Surrogate-model predictions

estimated HSE06 gives the complex formed by carbon substituting for nitrogen and sodium substituting for gallium in GaN a pair binding energy for (C_{N}–Na_{Ga})^{••••} formed from C_{N}^{•••} + Na_{Ga}^{•} (isolated defects minus complex) of 4.97 eV.
estimated HSE06 gives Sc on Al's site next to interstitial Co in rhombohedral LaAlO3 in R-3c a pair binding energy for (Sc_{Al}–Co_{i})^{•} formed from Sc_{Al}^{×} + Co_{i}^{•} (isolated defects minus complex) of 0.2 eV.
ML-HSE06 gives the complex formed by lithium substituting for tin and tantalum substituting for tin in rutile SnO2 a pair binding energy for (Li_{Sn}–Ta_{Sn})′ formed from Li_{Sn}′′ + Ta_{Sn}^{•} (isolated defects minus complex) of 1.6 eV.
estimated HSE06 predicts that Hf on B's site next to interstitial H in h-BN in P63/mmc has a pair binding energy for Fermi energy at the valence band edge (isolated defects minus complex) of 0.02 eV.
surrogate HSE06 predicts that the complex formed by a substitutional palladium dopant and vanadium in an interstitial position in Si has a pair binding energy for (Pd_{Si}–vanadium_{i})^{••} formed from Pd_{Si}^{×} + vanadium_{i}^{••} (isolated defects minus complex) of 0.86 eV.
ML-predicted HSE06 predicts that the complex formed by niobium substituting for hafnium and fluorine in an interstitial position in m-HfO2 has a pair binding energy for (Nb_{Hf}–F_{i})^{×} formed from Nb_{Hf}^{•} + F_{i}′ (isolated defects minus complex) of 0.35 eV.
surrogate HSE06 gives the complex formed by barium substituting for scandium and lithium substituting for scandium in cubic Sc2O3 in Ia-3, cubic a pair binding energy for (Ba_{Sc}–Li_{Sc})′′′ formed from Ba_{Sc}′ + Li_{Sc}′′ (isolated defects minus complex) of -0.03 eV.
estimated HSE06 gives the complex formed by gallium substituting for silicon and antimony substituting for silicon in 4H-SiC a pair binding energy for Fermi energy at the conduction band edge (isolated defects minus complex) of 0.42 eV.